{"formula": "Mg6Si2Ge", "sg": "#164", "xc": "ML-r²SCAN", "P-wave velocity VP [km s⁻¹]": 7.16}
{"formula": "Ho3Sc6UCuPd9", "sg": "#59", "xc": "ML-r²SCAN", "P-wave velocity VP [km s⁻¹]": 4.15}
{"formula": "Sr2Ni4Al3Sb", "sg": "#143", "xc": "ML-r²SCAN", "P-wave velocity VP [km s⁻¹]": 4.67}
{"formula": "Mg4Ag3", "sg": "#71", "xc": "ML-r²SCAN", "P-wave velocity VP [km s⁻¹]": 4.37}
{"formula": "Y2FeInSi2", "sg": "P-4m2", "xc": "ML-r²SCAN", "P-wave velocity VP [km s⁻¹]": 5.29}
{"formula": "Ba3GaSe4Br", "sg": "#62", "xc": "ML-r2SCAN+rVV10", "P-wave velocity VP [km s⁻¹]": 3.51}
{"formula": "ordered SrSe0.25S0.75", "sg": "#19", "xc": "ML-r²SCAN", "P-wave velocity VP [km s⁻¹]": 4.83}
{"formula": "CrSn2TeO8", "sg": "#65", "xc": "ML-r2SCAN+U", "P-wave velocity VP [km s⁻¹]": 7.17}
{"formula": "TiTaMnNi", "sg": "#99", "xc": "ML-r²SCAN", "P-wave velocity VP [km s⁻¹]": 5.38}
{"formula": "NaAlMo2O8 (sodium aluminum molybdate)", "sg": "#15", "xc": "ML-r²SCAN", "P-wave velocity VP [km s⁻¹]": 4.60}
{"formula": "Cs6V3BiAs3Se15", "sg": "#11", "xc": "ML-r2SCAN+rVV10", "P-wave velocity VP [km s⁻¹]": 2.50}
{"formula": "Cr3Fe8In", "sg": "#156", "xc": "ML-r²SCAN", "P-wave velocity VP [km s⁻¹]": 5.37}